# Predictions of a model fitted to DFT

Calculations on GeTeSe glass (atomic ratio Ge:Te:Se = 8:22:70) with ML-r2SCAN with HSE06's shift (remark: a learned potential made the glass; this method failed a lab check) yield a predicted Tauc-plot optical bandgap of 1.09 eV.